Estimates, from a fitted model

Inset: Rb$_{0.03}$Na$_{0.97}$NO$_{2}$; ML-estimated fundamental band gap = 3.22 eV. Inset: Cu$_{2}$Cr$_{9}$S$_{11}$; ML-estimated fundamental band gap = 1.25 eV. Inset: DyNb$_{2}$BiO$_{8}$; ML-estimated fundamental band gap = 3.51 eV. Inset: Zn$_{0.74}$Fe$_{0.135}$Co$_{0.045}$Mg$_{0.08}$Al$_{2}$O$_{4}$ (Fd-3m, #227); ML-estimated elastic constant C11 = 298 GPa. Inset: V2GaC; ML-estimated enthalpy of formation = -0.51 eV/atom. Inset: ErBrO; ML-estimated enthalpy of formation = -3.27 eV/atom. Inset: Y$_{3}$RuB$_{7}$; ML-estimated Debye temperature θ_D = 666 K. Inset: Sr$_{3}$Lu$_{2}$O$_{7}$; ML-estimated volume per atom = 15.25 Å³ per atom.